Estimates, from a fitted model

For each compound: ML-estimated heat of formation [eV/atom]; ML-estimated Debye temperature [K]; ML-estimated thermal conductivity k [W/(m K)]; ML-estimated melting point [kelvin]
KF2 -1.98, 245, 1.87, 588
PtI3 (platinum triiodide) -0.22, 122, 1.31, 664
NaCa3O4 -2.95, 604, 11.4, 2358
Bi1 O7 Tm3 -3.06, 391, 1.62, 2094
Ag1 F2 H1 -1.38, 167, 1.06, 506
Cs2KErBr6 -2.19, 133, 0.54, 1090
C1 Cl12 Sc3 -1.89, 199, 1.70, 565
Br24 K6 Rh2 Ru3 -1.02, 127, 0.63, 629